Q: What does ML-DFT-r2SCAN give for orthorhombic Ni2MoAl (space group Amm2, No. 38)?
A: The interband part of Im ε(ω) at a photon energy of 2 eV is 28.

Task: estimate the ML-DFT-r2SCAN result for monoclinic ordered Zr0.25Hf0.75Pd (space group Pm, No. 6).
Answer: interband part of Im ε(ω) at a photon energy of 2 eV 18

Task: estimate the ML-DFT-r2SCAN result for Sc2HfN (space group R-3m).
Answer: interband part of Im ε(ω) at a photon energy of 2 eV 14

Task: estimate the ML-DFT-r2SCAN result for cubic Rh4ZnLa (space group F-43m, No. 216).
Answer: interband part of Im ε(ω) at a photon energy of 2 eV 22

Task: estimate the ML-DFT-r2SCAN result for orthorhombic Ir3Hf2 (space group Cmcm, No. 63).
Answer: interband part of Im ε(ω) at a photon energy of 2 eV 23

Q: What does ML-DFT-r2SCAN give for GdCo2Sb2 (space group I4/mmm)?
A: The interband part of Im ε(ω) at a photon energy of 2 eV is 15.

Task: estimate the ML-DFT-r2SCAN result for Sr4PtAu3 (space group Pmm2).
Answer: interband part of Im ε(ω) at a photon energy of 2 eV 9

Q: What does ML-r²SCAN+rVV10 give for cubic LaO3 (space group Pm-3m, No. 221)?
A: The interband part of Im ε(ω) at a photon energy of 2 eV is 0.49.

Q: What does ML-DFT-r2SCAN give for trigonal GaAu2Sr3 (space group P-3m1, No. 164)?
A: The interband part of Im ε(ω) at a photon energy of 2 eV is 6.2.

Task: estimate the ML-DFT-r2SCAN result for HoMnAlPtN2 (space group P4mm).
Answer: interband part of Im ε(ω) at a photon energy of 2 eV 9

Q: What does ML-DFT-r2SCAN give for hexagonal Ir3Y2P (space group P6_3/mmc, No. 194)?
A: The interband part of Im ε(ω) at a photon energy of 2 eV is 21.

Task: estimate the ML-DFT-r2SCAN result for LaPt7Sb2Si2 (space group I4/mmm).
Answer: interband part of Im ε(ω) at a photon energy of 2 eV 22